Approximate values from a learned model (not simulated directly)

Crystal, Space group, Case, Functional, Remark, Result
amorphous Ta73Al27 oxynitride with 72% N, -, -, ML-r2SCAN+rVV10, a learned potential made the glass, formation energy relative to the pure elements -1.80 eV atom⁻¹
Pb2SiSe4(010) slab, P21/c, -, ML-r2SCAN+rVV10, -, ionization potential 5.52 eV
SrCaAgTe3, Cmcm, -, ML-r2SCAN+rVV10, -, enthalpy of formation -1.22 eV atom⁻¹
"amorphous Ta2O5-Al2O3-HfO2 (34.5 mol% Al2O3 and 27.6 mol% HfO2, balance Ta2O5)", -, -, ML-r2SCAN+rVV10, a learned potential made the glass, density 6.64 g/cm³
C22H30CdCl2N10O6S2, P-1, "(-121) surface, from the bulk band edges", ML-r2SCAN+rVV10, -, ionization potential 6.06 eV
TlZn2AgGe3Te7, P1, "Tl and Zn on each other's sites, charge: 0", ML-r2SCAN+rVV10, -, energy cost of swapping two nearby atoms 0.84 eV
amorphous Ga34N42Si24 (density 3.017 g/cm³), -, -, ML-r2SCAN+rVV10, a learned potential made the glass, formation energy relative to the pure elements -0.65 eV atom⁻¹
amorphous Tm0.5Ga0.5O0.91N0.39/Ge stack, -, -, ML-r2SCAN with hybrid band edges, a learned potential made the glass; this method failed a lab check; 4f levels left out, electron injection barrier 1.48 eV
SrCa5O6, C2/m, Li on Ca's site, ML-r2SCAN with HSE06 band edges, further charges may be stable, ε(0/−1) − Ev 0.90 eV
silicon diarsenide (SiAs2), Pbam, V(Si) center, ML-r2SCAN+rVV10 with HSE06 band edges, further charges may be stable, ε(0/−1) − Ev 0.66 eV
Cs6CdSb2Te, R-3, temperature: 300, ML-r2SCAN+rVV10, -, "average lattice thermal conductivity κL at room temperature without isotope scattering (Boltzmann transport equation, r2SCAN) 0.324 W/(m·K)"
EuI, P63mc, "(11-20) surface, from the bulk band edges", ML-HSE06, -, ionization potential 3.76 eV
AsOAt2F, P21/c, (110) surface, ML-r2SCAN+rVV10, -, surface energy per unit area 0.16 J/m²
"amorphous Ta2O5-SrO-SiO2-Al2O3 (29.6 mol% Ta2O5, 25.4 mol% SiO2 and 11.3 mol% Al2O3, balance SrO)", -, -, ML-HSE06, a learned potential made the glass, predicted Eg including tail states 5.07 eV
crystalline Cu3HfN4 on amorphous HfO2 with 7 O/nm² between them, -, -, ML-r2SCAN, a learned potential made the glass, unrelaxed W_sep 3.17 J/m²
BaMnGa2Ge, P4/mmm, -, ML-r2SCAN, -, K0 55 GPa
YAuSe2, Ama2, -, "ML-HSE06 with spin-orbit coupling where it matters, averaged at 300 K, over all directions", -, HSE06 mean hole effective mass mh* 0.47 mₑ
Ta8In3W2(103) slab, P-1, -, ML-r2SCAN, -, WF 4.30 eV
InGaAs2(001) with a Ti3Rh5 overlayer, -, -, ML-r2SCAN, -, γ_int 0.84 J/m²
hexagonal BeO(10-10)/Er2S3(001) (Fddd), -, -, ML-r2SCAN+rVV10, this method failed a lab check, work of separation 0.77 J/m²
BN, F-43m, P on N's site, ML-r2SCAN with HSE06 band edges, further charges may be stable, ε(+1/0) − Ev 0.70 eV
Ta3VC4, R-3m, "v(C)^× center, carbon chemical potential at its upper limit", ML-r2SCAN, -, defect formation enthalpy ΔHf 0.18 eV
TiSbSn(010) slab, Cmcm, -, ML-r2SCAN, -, surface energy per unit area 0.66 J/m²
Zr2TaWSb2, P63/mmc, (10-11) surface, ML-r2SCAN, -, surface energy per unit area 1.52 J/m²